Estimated by a model fitted to DFT

MoP2(010) on top of KNdTe2(0001) by ML-predicted r2SCAN+rVV10 (remark: this method failed a lab check: work of separation) → work of separation 0.4 J/m²
Pb2OClF(111) on top of BaS3(100) by ML-predicted r2SCAN+rVV10 → work of separation 0.6 J/m²
HfSiO4(101)–RuAl(110) interface by ML-predicted r2SCAN+rVV10 (remark: this method failed a lab check: a work of adhesion's change between two substrates) → work of separation 1.4 J/m²
YNi2(100) on top of NbAs(001) by ML-predicted r2SCAN+rVV10 → work of separation 4.1 J/m²
Nb2C(01−12)–Li(110) interface by ML-predicted r2SCAN+rVV10 (remark: this method has passed no lab check, and failed one on pairs that react) → work of separation 2 J/m²
Zn(0001) on top of WC(10-10) by ML-predicted r2SCAN+rVV10 → work of separation 2 J/m²
V3S(110) on top of ZnSe(110) by ML-predicted r2SCAN+rVV10 (remark: this method failed a lab check: work of separation) → work of separation 1.3 J/m²
SiTe2(0001) on top of KBiS2(10-14) by ML-predicted r2SCAN+rVV10 (remark: this method failed a lab check: work of separation) → work of separation 0.3 J/m²
Cmcm YGe(001) on I-4 Ti3Ge(110) by ML-predicted r2SCAN+rVV10 → work of separation 2.1 J/m²
PdCoO2(01-15) on top of Ta2Ni(110) by ML-predicted r2SCAN+rVV10 → work of separation 4.8 J/m²
Mg(0001) on top of Pt2Te3(0001) by ML-predicted r2SCAN+rVV10 → work of separation 0.7 J/m²
SrTiO3(110) on top of Zn2SnO4(101) [spinel (111)] by ML-predicted r2SCAN+rVV10 → work of separation 1.5 J/m²